# Estimates from a network trained on simulations for materials that may not exist (not calculations)

ML-DFT-r2SCAN run on orthorhombic Hf2Ni3Rh3 (Pmmm) finished: shear modulus = 105 GPa
ML-r2SCAN+rVV10 run on (10-13) hexagonal MgO surface (P6_3mc) finished: ionization energy = 5.22 eV
ML-r2SCAN+rVV10 run on ScHfAsS2 (R-3m), (02-21) surface finished: ionization energy = 5.42 eV
ML-RPBE run on W2Ge (P-62m), (11-21) surface finished: adsorption energy of S by RPBE = -2.37 eV